ML estimates for real and hypothetical materials (not simulated directly):

a-P$_{0.55}$Ta$_{0.31}$Si$_{0.14}$O$_{x}$ was studied in ML-r²SCAN (remark: a learned potential made the glass), where its ε$_{s}$ equals 8.2.

the In$_{3}$Sc(10$\bar{1}$0) surface in P6$_{3}$/mmc was studied in ML-r²SCAN, where its WF equals 4.04 eV.

the amorphous SiO$_{2}$/HfO$_{2}$ interface modified by an oxide layer of 75 at.% In and 25 at.% Ag on a cation basis was studied in ML-r²SCAN (remark: a learned potential made the glass; this method failed a lab check; the HfO2 is largely crystalline), where its Vth change equals -0.479 V.

Within ML-r²SCAN, Ag$_{4}$Ba$_{5}$ in C2/m is found to have a predicted electronic band gap of 0.00 eV.